# Learned estimates of DFT results for known or invented materials (not calculations)

Compound  Space group  Theory  Remark  Result
Sr3CaTa2O9  P2_1/m  ML-DFT (r2SCAN)  -  electronic contribution to the dielectric constant 3.9
Na0.5Ag0.5NbO3/NaTa0.5Sb0.5O3 on NdGaO3(001)  -  an ML model of a dielectric-dependent hybrid with spin–orbit coupling  this method failed a lab check  barrier height for holes going from Na0.5Ag0.5NbO3 to NaTa0.5Sb0.5O3 1.6 eV